Machine-learning estimates, not calculations

According to ML-r2SCAN+rVV10, P-6m2 NbN(10-11) on Pnma BaCu2Se2(001) (remark: this method failed a lab check: work of separation) has a work of separation per unit area of 2.76 J/m².

According to ML-r2SCAN+rVV10, Fm-3m VH2(110) on Cmcm ScSi(010) has a work of separation per unit area of 3.1 J/m².